Learned estimates of DFT results for real and hypothetical materials (not first-principles results).

MgInGa6 (P4/mmm)
functional: ML-r2SCAN
interband ε2 at 0.5 eV: 207

La4GeTe2Se (P2/m)
functional: ML-r2SCAN+rVV10
interband ε2 at 0.5 eV: 11

AgRhAu (P-62m, hexagonal)
functional: ML-r2SCAN
interband ε2 at 0.5 eV: 93

Ge5Cu3 (Cmmm)
functional: ML-r2SCAN
interband ε2 at 0.5 eV: 94

SnCo₃Hf₁₃S₁₉ (P-6, hexagonal)
functional: ML-r2SCAN
interband ε2 at 0.5 eV: 18

MoCoSrAs₂ (I-4m2, tetragonal)
functional: ML-r2SCAN
interband ε2 at 0.5 eV: 21

Ga₉PtMg₂ (P4/mmm, tetragonal)
functional: ML-r2SCAN
interband ε2 at 0.5 eV: 165

Ir₃TiSc₂ (P4/mmm, tetragonal)
functional: ML-r2SCAN
interband ε2 at 0.5 eV: 38